ML estimates for possibly hypothetical materials (not simulated directly)

[ML-r2SCAN with HSE06 band edges] MoB/ZnO (10-10) metal-semiconductor junction (remark: this method failed a lab check): electron barrier = -0.02 eV
[ML-HSE06 with spin-orbit coupling where it matters, over all directions] CaYBiS4 (calcium yttrium bismuth sulfide) (P2/m), carriers: electrons: mean electron effective mass = 0.52 electron masses
[ML-r2SCAN+rVV10] AsBiS3 (P-1): mean lattice thermal conductivity with one isotope of each element at 300 K by the Boltzmann equation in r2SCAN = 0.95 W/(m K)
[ML-r2SCAN with HSE06 band edges] Fe3Si/Ge (110) metal-semiconductor junction (remark: this method failed a lab check): electron barrier = 0.47 eV
[ML-r²SCAN] CuInHfSe3 (copper indium hafnium selenide) (P21/m): electronic permittivity = 10.7
[ML-r²SCAN] intermetallic ThIn2 (P6222), (11-20) face: work function = 3.91 eV
[ML-r²SCAN] intermetallic K3BaPt8 (R3m), (0001) face: work function = 2.46 eV
[ML-r2SCAN+rVV10] amorphous aluminum silicon boron oxynitride (Al0.51Si0.29B0.2O1.097N0.366) (remark: a learned potential made the glass): formation energy = -2.48 eV/atom
[ML-r²SCAN] YMg8ScAl8 (P4/mmm): plasma frequency = 5.27 eV
[ML-HSE] Zn3As2S2 (C222), (310) surface, from the bulk band edges: ionization potential = 5.56 eV
[ML-r2SCAN with HSE06 band edges] ScNi on Si(111), with segregated Er (remark: this method failed a lab check; 4f levels left out): electron barrier = 0.21 eV
[ML-r²SCAN] O3P2 (P21/c): electronic permittivity by r2SCAN = 3.19
[ML-r2SCAN+rVV10] Fm-3m InTe(100) on P63/mmc K3P(0001) (remark: this method failed a lab check): work of separation = 0.56 J/m²
[ML-r²SCAN] intermetallic CaSn5 (P6/mmm), (0001) face: work function = 3.99 eV
[ML-r²SCAN] Cd5P2I4 (Cm): electronic permittivity by r2SCAN = 5.82
[ML-r2SCAN+rVV10, quasi-harmonic to first order] K2NaLuP2 (potassium sodium lutetium phosphide) (Ibam): mean linear thermal expansion at 300 K by r2SCAN = 19.4 10⁻⁶/K
[ML-HSE] amorphous Al0.56Si0.34Sc0.06Sr0.04O1.65 (remark: a learned potential made the glass): predicted gap with tail states = 5.56 eV
[ML-r²SCAN] BCo3Cr2Ir3MnNi (C2): formation energy = -0.12 eV per atom
[ML-r²SCAN] Ba2ZnO2Te (P4/mbm): shear modulus = 29.1 GPa
[ML-r2SCAN+rVV10] tetragonal TiGa3 (001) on a tetragonal TiGa3 (101) substrate (remark: this method failed a lab check): work of separation = 3.24 J/m²
[ML-r²SCAN] Rb3LaCl6 (R-3): electronic permittivity by r2SCAN = 2.40
[ML-r2SCAN+rVV10] AlIn3Tc3PtAu4 (Amm2): formation energy = -0.17 eV per atom
[ML-r2SCAN+rVV10 with HSE06 band edges] W (100) (Im-3m) deposited on monoclinic TaON (100) (remark: this method failed a lab check): electron barrier = 0.47 eV
[ML-r²SCAN] LuBiS3 (lutetium bismuth sulfide) (Pnma): formation energy = -1.37 eV per atom